Crystal & Space group & Functional & Average interband ε₂ between 800 and 2500 nm \\
\hline
Ta6Ga5Ge2Pt7 & Fm-3m & ML-DFT-r2SCAN & 21.1 \\
Ge$_2$LaPd$_5$ & Imm2, #44 & ML-DFT-r2SCAN & 40.9 \\
Au$_2$Se$_4$Ti & Fd$\bar{3}$m, #227 & ML-DFT-r2SCAN & 12.6 \\
SSc$_3$ & Cmcm, #63 & ML-DFT-r2SCAN & 25.1 \\
Al$_2$InPtSn$_3$ & R$\bar{3}$m, #166 & ML-DFT-r2SCAN & 53.1 \\
Ag$_2$La$_8$Pd & C2/m, #12 & ML-DFT-r2SCAN & 52.2 \\
PaScTc2 & Fm-3m & ML-DFT-r2SCAN & 35.5 \\
IrSi$_2$Ta$_2$ & P$\bar{3}$m1, #164 & ML-DFT-r2SCAN & 29.5 \\
HfMg$_3$Pt$_4$ & Pmma, #51 & ML-DFT-r2SCAN & 45.0 \\
Hf$_2$Ni$_3$Pd$_4$ & P$\bar{3}$m1, #164 & ML-DFT-r2SCAN & 37.8 \\
CaGa$_4$In$_2$ & C2/m, #12 & ML-DFT-r2SCAN & 48.7 \\
Au$_4$Mg$_5$Ni & P4/mmm, #123 & ML-DFT-r2SCAN & 33.4 \\
Pt$_4$Sn$_3$Ti$_6$V$_3$ & P4/mmm, #123 & ML-DFT-r2SCAN & 38.4 \\
HoCoC$_2$ & Amm2 & ML-DFT-r2SCAN & 14.8 \\
La3Al2 & P4/mmm & ML-DFT-r2SCAN & 41.7 \\
GePd$_4$Sb$_3$Sr$_2$ & P$\bar{4}$m2, #115 & ML-DFT-r2SCAN & 29.9 \\
Ca$_4$Ir$_2$Sn$_3$ & C2/m, #12 & ML-DFT-r2SCAN & 24.8 \\
CaPt$_3$Sc & I4mm, #107 & ML-DFT-r2SCAN & 27.7 \\
Ca$_3$NiP$_4$ & Immm, #71 & ML-DFT-r2SCAN & 7.0 \\
AlCrTa & Amm2, #38 & ML-DFT-r2SCAN & 48.0 \\
NiSeV & P$\bar{3}$m1, #164 & ML-r²SCAN+rVV10 & 21.7 \\
Al$_2$BaSn$_2$ & I4/mmm, #139 & ML-DFT-r2SCAN & 14.1 \\
Cu$_3$In$_4$Pt & P4/mmm, #123 & ML-DFT-r2SCAN & 42.3 \\
Au$_4$GdMgPd$_2$ & Amm2, #38 & ML-DFT-r2SCAN & 39.4 \\
Gd$_4$O$_8$V$_9$Zn$_3$ & P$\bar{1}$, #2 & ML-DFT-r2SCAN & 19.1 \\
ordered Ti$_2$Mn$_2$GeTe$_{0.5}$S$_{0.5}$C$_2$ & R3m, #160 & ML-DFT-r2SCAN & 35.0 \\
Y2MnAuC & P312 & ML-DFT-r2SCAN & 25.1 \\
Ca3Cu6Si2Bi12 & I4/mmm & ML-DFT-r2SCAN & 39.9 \\
C$_4$Ca$_3$Rh & C2/m, #12 & ML-DFT-r2SCAN & 5.4 \\
lanthanum trialuminide (LaAl$_3$) & Pm$\bar{3}$m, #221 & ML-DFT-r2SCAN & 23.9 \\
Ge$_3$Te$_2$ & C2/c, #15 & ML-DFT-r2SCAN & 17.9 \\
Bi$_2$K$_{10}$O$_{30}$Pt$_9$ & C2/m, #12 & ML-DFT-r2SCAN & 3.0 \\